{"compound": "Ga-Te-Se glass (36 at.% Te and 24 at.% Se, balance Ga)", "method": "ML-r²SCAN+rVV10", "remark": "a learned potential made the glass", "Young's modulus [GPa]": 32}
{"compound": "zirconium scandium tantalum oxide glass (Zr0.56Sc0.36Ta0.08O1.86)", "method": "ML-r²SCAN+rVV10", "remark": "a learned potential made the glass", "Young's modulus [GPa]": 137}
{"compound": "amorphous La37Al34Ti29 oxide", "method": "ML-r²SCAN+rVV10", "remark": "a learned potential made the glass", "Young's modulus [GPa]": 99}
{"compound": "glassy Ti-Si-Fe (21 at.% Si and 14 at.% Fe, balance Ti)", "method": "ML-DFT-r2SCAN", "remark": "a learned potential made the glass; the modulus is about 15% above a fully relaxed glass's", "Young's modulus [GPa]": 131}
{"compound": "75HfO2·17BaO·8GeO2 glass", "method": "ML-r²SCAN+rVV10", "remark": "a learned potential made the glass", "Young's modulus [GPa]": 108}
{"compound": "amorphous As31Te57Se12", "method": "ML-r²SCAN+rVV10", "remark": "a learned potential made the glass", "Young's modulus [GPa]": 18}
{"compound": "(La0.59Y0.21Al0.2)2O3 glass", "method": "ML-r²SCAN+rVV10", "remark": "a learned potential made the glass", "Young's modulus [GPa]": 89}
{"compound": "glassy Fe-Mo (38 at.% Mo, balance Fe)", "method": "ML-DFT-r2SCAN", "remark": "a learned potential made the glass; the modulus is about 15% above a fully relaxed glass's", "Young's modulus [GPa]": 154}
{"compound": "amorphous Co65B31Hf4", "method": "ML-DFT-r2SCAN", "remark": "a learned potential made the glass; the modulus is about 15% above a fully relaxed glass's", "Young's modulus [GPa]": 206}
{"compound": "glassy Fe-Nb-C (39 at.% Nb and 6 at.% C, balance Fe)", "method": "ML-DFT-r2SCAN", "remark": "a learned potential made the glass; the modulus is about 15% above a fully relaxed glass's", "Young's modulus [GPa]": 132}
{"compound": "Hf31.2Al8.3O31.4N29 glass", "method": "ML-r²SCAN+rVV10", "remark": "a learned potential made the glass", "Young's modulus [GPa]": 168}
{"compound": "glassy Co-P (5 at.% P, balance Co)", "method": "ML-DFT-r2SCAN", "remark": "a learned potential made the glass; the modulus is about 15% above a fully relaxed glass's", "Young's modulus [GPa]": 157}
{"compound": "Si26.8B9.4O56.2N7.7 glass", "method": "ML-r²SCAN+rVV10", "remark": "a learned potential made the glass", "Young's modulus [GPa]": 66}
{"compound": "31.6Al2O3·35.5SrO·32.9SiO2 glass", "method": "ML-r²SCAN+rVV10", "remark": "a learned potential made the glass", "Young's modulus [GPa]": 80}
{"compound": "amorphous Cu93Mg7 oxynitride with 7% N", "method": "ML-r²SCAN+rVV10", "remark": "a learned potential made the glass", "Young's modulus [GPa]": 73}
{"compound": "Ge-Si-Te glass (33 at.% Si and 20 at.% Te, balance Ge)", "method": "ML-r²SCAN+rVV10", "remark": "a learned potential made the glass", "Young's modulus [GPa]": 66}